Machine-learning estimates, not calculations

cubic PbS(100)/orthorhombic Sr2Si(001)
functional: surrogate r2SCAN+rVV10
separation work: 1.1 J/m²

orthorhombic SrCaGe(101)/tetragonal PtS(110)
functional: surrogate r2SCAN+rVV10
separation work: 2.6 J/m²

monoclinic Cu6Sn5(110)/orthorhombic VB(010)
functional: surrogate r2SCAN+rVV10
separation work: 3.6 J/m²

orthorhombic CuTe(001)/hexagonal Os(0001)
functional: surrogate r2SCAN+rVV10
separation work: 1.6 J/m²

I4/mmm MoSi2(110) on P-3m1 AgScSe2(10-10)
functional: surrogate r2SCAN+rVV10
remark: this method failed a lab check: work of separation
separation work: 1.5 J/m²

cubic InP(110)/cubic Th3P4(110)
functional: surrogate r2SCAN+rVV10
separation work: 1.3 J/m²

hexagonal CoSn(10-10)/rhombohedral As(0001)
functional: surrogate r2SCAN+rVV10
separation work: 1.4 J/m²

tetragonal MnGa(001)/hexagonal SrAg5(0001)
functional: surrogate r2SCAN+rVV10
separation work: 2.4 J/m²

Pm-3m PrCd(110) on P4/mbm Nb3B2(100)
functional: surrogate r2SCAN+rVV10
separation work: 3 J/m²

cubic Ir(111)/orthorhombic Ag2SO4(111)
functional: surrogate r2SCAN+rVV10
remark: this method failed a lab check: work of separation
separation work: 1.4 J/m²

cubic Ir(110)/cubic VN(100)
functional: surrogate r2SCAN+rVV10
separation work: 3 J/m²

hexagonal Ti(0001)/cubic HoTe(100)
functional: surrogate r2SCAN+rVV10
separation work: 2.1 J/m²

P21/c LaTaO4(001) on Fd-3m Si(110)
functional: surrogate r2SCAN+rVV10
separation work: 1.2 J/m²

cubic CuBr(100)/cubic AgCl(110)
functional: surrogate r2SCAN+rVV10
separation work: 0.6 J/m²

cubic ZrRu(110)/cubic NaI(100)
functional: surrogate r2SCAN+rVV10
remark: this method failed a lab check: work of separation
separation work: 0.8 J/m²

InSe(0001) (P-6m2)/tetragonal Ba2HfS4(001)
functional: surrogate r2SCAN+rVV10
separation work: 0.3 J/m²

tetragonal SrCu2O2(100)/orthorhombic BiTaO4(010)
functional: surrogate r2SCAN+rVV10
separation work: 1.1 J/m²

cubic Si(111)/trigonal Sm2O2S(0001)
functional: surrogate r2SCAN+rVV10
separation work: 1.7 J/m²

cubic CsCl(100)/cubic BaSnO3(100)
functional: surrogate r2SCAN+rVV10
separation work: 0.6 J/m²

hexagonal MoP(0001)/orthorhombic SiSe2(100)
functional: surrogate r2SCAN+rVV10
remark: this method failed a lab check: work of separation
separation work: 2.6 J/m²

hexagonal Ti(10-10)/cubic Pb(111)
functional: surrogate r2SCAN+rVV10
separation work: 2.4 J/m²

cubic BaSe(100)/cubic BAs(100)
functional: surrogate r2SCAN+rVV10
separation work: 0.9 J/m²

cubic YP(100)/tetragonal CuInS2(110)
functional: surrogate r2SCAN+rVV10
remark: this method failed a lab check: work of separation
separation work: 0.7 J/m²

cubic KH(110)/tetragonal ZnIn2Se4(001)
functional: surrogate r2SCAN+rVV10
separation work: 1.3 J/m²

cubic PdCu3(111)/cubic Pt(111)
functional: surrogate r2SCAN+rVV10
separation work: 3.8 J/m²

TiN(001)/Pb-terminated PbTiO3(100) interface
functional: surrogate r2SCAN+rVV10
remark: this method failed a lab check: a work of adhesion's change between two substrates
ideal work of separation (W_sep): 0.7 J/m²

tetragonal Pd4Se(100)/cubic HoTl(110)
functional: surrogate r2SCAN+rVV10
separation work: 3.6 J/m²

trigonal HfSe2(0001)/hexagonal SrCuAs(0001)
functional: surrogate r2SCAN+rVV10
separation work: 0.8 J/m²

Pm-3m HoTl(100) on I4/mmm Gd2BiO2(001)
functional: surrogate r2SCAN+rVV10
separation work: 3 J/m²

orthorhombic Ni2Ge(001)/hexagonal BaAg5(0001)
functional: surrogate r2SCAN+rVV10
separation work: 2.4 J/m²

cubic InTe(100)/cubic Na(100)
functional: surrogate r2SCAN+rVV10
separation work: 0.8 J/m²

Pnma Ni2Si(001) on Pm-3m VTc(111)
functional: surrogate r2SCAN+rVV10
separation work: 4.9 J/m²